Machine-learning estimates, not calculations

Q: What does estimated r2SCAN+rVV10 give for a film of TiGe2(010) on Sb2Te(0001)?
A: The work of separation is 0.8 J/m².

Q: What does estimated r2SCAN+rVV10 give for a film of NaI(100) on YCuS2(100)?
A: The work of separation is 0.3 J/m².

Q: What does estimated r2SCAN+rVV10 give for P4/mmm TiAl(001) on P63/mmc CuS(0001)?
A: The work of separation is 5.2 J/m².

Q: What does estimated r2SCAN+rVV10 give for a film of AuZn(100) on Ba3P14(010) (remark: this method failed a lab check: work of separation)?
A: The work of separation is 0.9 J/m².

Q: What does estimated r2SCAN+rVV10 give for a film of LaSeF(10-10) on YSF(10-10)?
A: The work of separation is 0.7 J/m².

Task: estimate the estimated r2SCAN+rVV10 result for a film of Co2Al9(001) on RuO2(110).
Answer: work of separation 3.6 J/m²

Task: estimate the estimated r2SCAN+rVV10 result for a film of HoTl(100) on TiAl(110).
Answer: work of separation 2.6 J/m²

Q: What does estimated r2SCAN+rVV10 give for a film of CaTi2O4(001) on Pb(111)?
A: The work of separation is 1.1 J/m².

Q: What does estimated r2SCAN+rVV10 give for SrMoO3(110) with a NiAl(110) overlayer (remark: this method has passed no lab check, and failed one on pairs that react)?
A: The work of separation is 1.5 J/m².

Task: estimate the estimated r2SCAN+rVV10 result for a film of Al2TiO5(010) on SrF2(110).
Answer: work of separation 0.9 J/m²

Task: estimate the estimated r2SCAN+rVV10 result for Ibam Ti6Ge5(010) on I4/mmm MoSi2(101).
Answer: work of separation 3.2 J/m²

Task: estimate the estimated r2SCAN+rVV10 result for a film of TiO(001) on Y2BiO2(103).
Answer: work of separation 1.7 J/m²